Output of a DFT surrogate for possibly hypothetical materials.

Formula & Space group & Functional & B$_0$ [GPa] \\
\hline
Y$_2$PtSe$_6$ (yttrium platinum selenide) & Cmmm, orthorhombic & ML-DFT (r2SCAN) & 51.1 \\
YNiBeB (yttrium nickel beryllium boride) & P2$_1$2$_1$2$_1$, orthorhombic & ML-DFT (r2SCAN) & 122 \\
TiTa$_3$C (titanium tantalum carbide) & P4/nmm, tetragonal & ML-DFT (r2SCAN) & 210 \\
RbK2AcI6 & R3 & ML-r²SCAN+rVV10 & 11.4 \\
H3Br3ClF & P212121 & ML-r²SCAN+rVV10 & 9.4 \\
Nd$_2$Fe$_3$Co$_8$Ge$_5$ (neodymium iron cobalt germanide) & P4/mmm, tetragonal & ML-DFT (r2SCAN) & 136 \\
Ba$_4$CoO$_4$S & P3m1, trigonal & ML-DFT (r2SCAN) & 65 \\
ThNi3Si2 & Imma & ML-DFT (r2SCAN) & 169 \\
Zr2Ti4Mn3Ge9 & C2/m & ML-DFT (r2SCAN) & 118 \\
Ba$_2$Mg$_5$ZnO$_8$ (barium magnesium zinc oxide) & Pnma, orthorhombic & ML-DFT (r2SCAN) & 113 \\
Al31BN32 & P-43m & ML-r²SCAN+rVV10 & 210 \\
Y$_3$NbO$_7$ (yttrium niobium oxide) & Cmcm, orthorhombic & ML-r²SCAN+rVV10 & 165 \\
AgCuInBS$_4$ & P222$_1$, orthorhombic & ML-r²SCAN+rVV10 & 86 \\
Li-Pt-Ag compound LiPt$_2$Ag$_3$ & P4/mmm, tetragonal & ML-DFT (r2SCAN) & 127 \\
Si$_2$IrPtRh$_2$ & C2/m, monoclinic & ML-DFT (r2SCAN) & 246 \\
Y-Ir-Mg compound YIr$_2$Mg$_3$ & P6/mmm, hexagonal & ML-DFT (r2SCAN) & 103 \\